A fitted model's guesses for materials that may not exist.

a crystalline Ag$_3$Ru gate on a-Al$_2$O$_3$ was studied in ML-r2SCAN (remark: a learned potential made the glass; this method failed a lab check), where its WF_eff equals 4.60 eV.

HgF$_2$ [P3$_1$21] was studied in ML-r2SCAN0, where its electronic contribution to the dielectric constant equals 2.88.

Within ML-r2SCAN, MgFe$_4$Ge$_6$ (103) [I-42m] is found to have a work function Φ of 4.36 eV.

The (131) surface of CeY2Nb3O12 [C2/c] was studied in ML-r2SCAN, where its E$_{surf}$ equals 0.92 J m-2.